A fitted model's guesses for known or invented materials

[ML-r²SCAN with HSE06 band edges] periclase (MgO), nitrogen atom occupying an oxygen lattice site (remark: further charges may be stable): transition level above valence band (+1/0) = 1.21 eV
[ML-HSE06] MgCdO2 in Cm, Cl on O's site (remark: further charges may be stable): transition level above valence band (+1/0) = 2.36 eV
[ML-HSE06] GaN in F-43m, interstitial nitrogen (remark: further charges may be stable): transition level above valence band (+1/0) = 2.13 eV
[ML-HSE06] CrMoN8Zn6 in Pc, aluminum atom occupying a zinc lattice site (remark: further charges may be stable): transition level above valence band (+1/0) = 2.13 eV
[ML-HSE06] CdO2Zn in Pna2_1, nitrogen atom occupying an oxygen lattice site (remark: further charges may be stable): transition level above valence band (+1/0) = 0.53 eV
[ML-HSE06] S3Sc2 in P-1, manganese atom occupying a scandium lattice site (remark: further charges may be stable): transition level above valence band (+1/0) = 0.28 eV
[ML-DD-RSH-CAM] BaWTeO5F2 in P21/c, O on F's site (remark: further charges may be stable): transition level above valence band (+1/0) = 2.11 eV
[ML-HSE06] P2SnZn in I-42d, antimony atom occupying a tin lattice site (remark: further charges may be stable): transition level above valence band (+1/0) = 1.31 eV
[ML-HSE06] Rb2PdF6 in Fm-3m, interstitial H (remark: further charges may be stable): transition level above valence band (+1/0) = 2.16 eV
[ML-HSE06] CdSe2Zn in Cm, selenium-on-cadmium antisite (remark: further charges may be stable): transition level above valence band (+1/0) = 0.44 eV
[ML-r²SCAN with HSE06 band edges] Li2O6SbTa in R3, hydrogen interstitial defect (remark: further charges may be stable): transition level above valence band (+1/0) = 4.47 eV
[ML-r²SCAN+rVV10 with HSE06 band edges] CdCu2Se2SiTe2 in Fmm2, nickel atom occupying a copper lattice site (remark: further charges may be stable): transition level above valence band (+1/0) = 0.38 eV
[ML-HSE06] F24LaRb7Sn7 in R-3, oxygen atom occupying a fluorine lattice site (remark: further charges may be stable): transition level above valence band (+1/0) = 0.95 eV
[ML-r²SCAN with HSE06 band edges] IrS2 in Pnma, F on S's site (remark: further charges may be stable): transition level above valence band (+1/0) = 0.88 eV
[ML-HSE06] CdK2O2 in Pbcn, nitrogen atom occupying an oxygen lattice site (remark: further charges may be stable): transition level above valence band (+1/0) = 0.75 eV
[ML-DD-RSH-CAM] Mg4N12OP6 in I-43m, oxygen vacancy (remark: further charges may be stable): transition level above valence band (+1/0) = 3.17 eV